MgSiP<sub>2</sub> [No. 33], Si on the P site by ML-r²SCAN with HSE06 band edges (remark: further charges may be stable) => transition level above valence band (+1/0) 0.48 eV
Ag<sub>4</sub>AuGa<sub>3</sub>S<sub>8</sub>O<sub>32</sub> [No. 12], Cl replacing O by ML-r²SCAN with HSE06 band edges (remark: further charges may be stable) => transition level above valence band (+1/0) 1.23 eV
Bi<sub>2</sub>Mg<sub>2</sub>Sr [No. 164], Au replacing Sr by ML-r²SCAN+rVV10 with HSE06 band edges (remark: further charges may be stable) => transition level above valence band (+1/0) 0.01 eV
ZnAs<sub>2</sub> [No. 96], O replacing As by ML-r²SCAN with HSE06 band edges (remark: further charges may be stable) => transition level above valence band (+1/0) 0.73 eV
CaSiO<sub>3</sub> [No. 15], C replacing O by ML-r²SCAN with HSE06 band edges (remark: further charges may be stable) => transition level above valence band (+1/0) 3.08 eV
InAgSiSe<sub>4</sub> [No. 82], Se on the In site by ML-r²SCAN+rVV10 with HSE06 band edges (remark: further charges may be stable) => transition level above valence band (+1/0) 0.71 eV
Zr<sub>2</sub>CaO<sub>5</sub> [No. 55], Nb replacing Zr by ML-DFT-HSE06 (remark: further charges may be stable) => transition level above valence band (+1/0) 4.05 eV
BaSi<sub>6</sub>N<sub>8</sub> [No. 44], Se replacing N by ML-DFT-HSE06 (remark: further charges may be stable) => transition level above valence band (+1/0) 3.72 eV
C<sub>8</sub>H<sub>12</sub>N<sub>2</sub>S<sub>4</sub> [No. 14], Ge replacing N by ML-DFT-HSE06 (remark: further charges may be stable) => transition level above valence band (+1/0) 1.05 eV
AlCuY<sub>2</sub>Se<sub>5</sub> [No. 36], Al on the Cu site by ML-r²SCAN+rVV10 with HSE06 band edges (remark: further charges may be stable) => transition level above valence band (+1/0) 1.55 eV
CaSiB<sub>2</sub>O<sub>6</sub> [No. 148], Cl replacing O by ML-DD-RSH-CAM (remark: further charges may be stable) => transition level above valence band (+1/0) 7.48 eV
GaSr<sub>2</sub>GeN [No. 11], interstitial Li atom by ML-r²SCAN+rVV10 with HSE06 band edges (remark: further charges may be stable) => transition level above valence band (+1/0) 0.45 eV
CuBSe<sub>2</sub> [No. 33], Ba replacing Se by ML-r²SCAN with HSE06 band edges (remark: further charges may be stable) => transition level above valence band (+1/0) 1.08 eV
GeS<sub>2</sub> [No. 14], S on the Ge site by ML-r²SCAN+rVV10 with HSE06 band edges (remark: further charges may be stable) => transition level above valence band (+1/0) 1.16 eV
ErPO<sub>4</sub> [No. 141], N replacing O by ML-r²SCAN with HSE06 band edges (remark: further charges may be stable; 4f levels left out) => transition level above valence band (+1/0) 1.39 eV
CaMg2N2 [P-3m1], P on N's site by ML-DFT-HSE06 (remark: further charges may be stable) => transition level above valence band (+1/0) 0.37 eV
GeSe<sub>2</sub>O<sub>6</sub> [No. 14], interstitial H atom by ML-DFT-HSE06 (remark: further charges may be stable) => transition level above valence band (+1/0) 3.33 eV
P<sub>2</sub>S<sub>7</sub> [No. 14], F replacing S by ML-DFT-HSE06 (remark: further charges may be stable) => transition level above valence band (+1/0) 1.45 eV
Cu2HgIn2S5 [Cm], La on Hg's site by ML-DFT-HSE06 (remark: further charges may be stable) => transition level above valence band (+1/0) 0.71 eV
Ti<sub>2</sub>La<sub>2</sub>O<sub>7</sub> [No. 12], La on the Ti site by ML-r²SCAN with HSE06 band edges (remark: further charges may be stable) => transition level above valence band (+1/0) 1.10 eV
Y<sub>6</sub>CaSi<sub>2</sub>S<sub>14</sub> [No. 143], Si on the Ca site by ML-DFT-HSE06 (remark: further charges may be stable) => transition level above valence band (+1/0) 1.50 eV
Ga<sub>4</sub>Si<sub>2</sub>TeSe [No. 41], Se on the Ga site by ML-DFT-HSE06 (remark: further charges may be stable) => transition level above valence band (+1/0) 0.09 eV
Ca<sub>5</sub>SeS<sub>4</sub> [No. 12], I replacing S by ML-r²SCAN with HSE06 band edges (remark: further charges may be stable) => transition level above valence band (+1/0) 3.19 eV
TaTiYO<sub>6</sub> [No. 10], Ti on the Y site by ML-r²SCAN with HSE06 band edges (remark: further charges may be stable) => transition level above valence band (+1/0) 3.67 eV
Zn<sub>2</sub>CuCa<sub>2</sub>P<sub>3</sub> [No. 194], Mg replacing Cu by ML-r²SCAN with HSE06 band edges (remark: further charges may be stable) => transition level above valence band (+1/0) 0.82 eV
P<sub>15</sub>S<sub>2</sub> [No. 7], S on the P site by ML-r²SCAN+rVV10 with HSE06 band edges (remark: further charges may be stable) => transition level above valence band (+1/0) 0.82 eV
YLa<sub>3</sub>O<sub>6</sub> [No. 206], Y on the La site by ML-r²SCAN with HSE06 band edges (remark: further charges may be stable) => transition level above valence band (+1/0) 0.53 eV
AlIn<sub>3</sub>O<sub>6</sub> [No. 148], O vacancy by ML-DD-RSH-CAM (remark: further charges may be stable) => transition level above valence band (+1/0) 3.76 eV
CuLaS<sub>2</sub> [No. 14], Pr replacing La by ML-DD-RSH-CAM (remark: further charges may be stable; 4f levels left out) => transition level above valence band (+1/0) 0.02 eV
CdGeP2 [I-42d], P on Ge's site by ML-r²SCAN with HSE06 band edges (remark: further charges may be stable) => transition level above valence band (+1/0) 1.55 eV
TaTbS<sub>4</sub> [No. 15], interstitial S by ML-r²SCAN with HSE06 band edges (remark: further charges may be stable; 4f levels left out) => transition level above valence band (+1/0) 0.53 eV
Ca2(C2O4)Cl2·2H2O [C2/m], S on O's site by ML-DFT-HSE06 (remark: further charges may be stable) => transition level above valence band (+1/0) 1.32 eV